Estimates for ideal, clean interfaces

ML-r2SCAN+rVV10 run on film of Pm-3m ThRh3(111) on Cmce Ga(001) finished: work of separation = 3.3 J/m²
ML-r2SCAN+rVV10 run on film of P63/mmc V2AlC(0001) on Pnma Ru4Si3(010) finished: work of separation = 5.2 J/m²
ML-r2SCAN+rVV10 run on Im-3m Nb(110) on Fm-3m Co2MnGa(110) finished: work of separation = 4.6 J/m²
ML-r2SCAN+rVV10 run on P4/mmm NbIr(110) on I4/mcm W2B(001) finished: work of separation = 6.6 J/m²
ML-r2SCAN+rVV10 run on film of P6/mmm YGa2(0001) on C2/m Al2O3(100) (remark: this method failed a lab check: work of separation) finished: work of separation = 0.9 J/m²
ML-r2SCAN+rVV10 run on film of P63/mmc Ti3AlC2(0001) on P-3m1 La2O2S(0001) (remark: this method failed a lab check: work of separation) finished: work of separation = 2 J/m²
ML-r2SCAN+rVV10 run on film of Cmcm ZrTe5(021) on Pmmn Ag3Sn(100) finished: work of separation = 0.7 J/m²
ML-r2SCAN+rVV10 run on film of I4/mmm In(101) on I4mm BaSrTi2O6(100) [perovskite (110)] (remark: this method failed a lab check: work of separation) finished: work of separation = 0.8 J/m²
ML-r2SCAN+rVV10 run on Cmcm ZrSi(010) on Pnma Ca3SiO(100) (remark: this method failed a lab check: work of separation) finished: work of separation = 1.1 J/m²
ML-r2SCAN+rVV10 run on film of P63/mcm Zr5Ge3(0001) on P4/mmm CoPt(001) finished: work of separation = 4 J/m²
ML-r2SCAN+rVV10 run on film of Pnma TiB(001) on Pbcn FeAl3Si2(001) finished: work of separation = 4.2 J/m²
ML-r2SCAN+rVV10 run on film of P63/mmc Ta2AlC(0001) on R-3m TlBiTe2(0001) (remark: this method failed a lab check: work of separation) finished: work of separation = 1.2 J/m²
ML-r2SCAN+rVV10 run on film of Fm-3m LuS(100) on P63/mmc NiSb(10-11) finished: work of separation = 2.1 J/m²
ML-r2SCAN+rVV10 run on Ir(001) on TiSi2(111) (C49 structure) (remark: this method has passed no lab check, and failed one on pairs that react) finished: work of separation = 4.7 J/m²
ML-r2SCAN+rVV10 run on film of Fm-3m RbI(100) on C2/c BiVO4(010) finished: work of separation = 0.5 J/m²
ML-r2SCAN+rVV10 run on film of P42/mnm CrO2(110) on Fm-3m SrF2(110) (remark: this method failed a lab check: work of separation) finished: work of separation = 0.5 J/m²
ML-r2SCAN+rVV10 run on film of Pm-3m MgAg(110) on F-43m ZnSe(110) (remark: this method failed a lab check: work of separation) finished: work of separation = 0.9 J/m²
ML-r2SCAN+rVV10 run on Pa-3 PdSb2(100) on P42/mnm SnO2(110) (remark: this method failed a lab check: work of separation) finished: work of separation = 1.1 J/m²
ML-r2SCAN+rVV10 run on CuAu(101) on TaN(001) (rock salt structure) (remark: this method has passed no lab check, and failed one on pairs that react) finished: work of separation = 2.2 J/m²
ML-r2SCAN+rVV10 run on film of Pm-3m Pd3Sn(100) on P42/mnm IrO2(110) finished: work of separation = 2.2 J/m²
ML-r2SCAN+rVV10 run on F-43m ScNiBi(110) on I4/mmm Ba2PbO4(001) finished: work of separation = 2 J/m²
ML-r2SCAN+rVV10 run on film of Pmmn RuB2(110) on Fm-3m Yb(100) finished: work of separation = 2.8 J/m²
ML-r2SCAN+rVV10 run on Im-3m V(100) on P4/nmm NaMgAs(001) (remark: this method failed a lab check: work of separation) finished: work of separation = 0.8 J/m²
ML-r2SCAN+rVV10 run on I4/mmm In(110) on Fm-3m LaS(100) finished: work of separation = 1.1 J/m²